| Compound | Symmetry | Method | Result |
|---|---|---|---|
| tetragonal PdCrGeO6 | P4_2nm, tetragonal | ML-r2SCAN meta-GGA | slope of Eg versus pressure 4 meV/GPa |
| monoclinic CsPdBi2Se3S4 | C2, monoclinic | ML-r2SCAN+rVV10 | electron density-of-states effective mass 1.77 m₀ |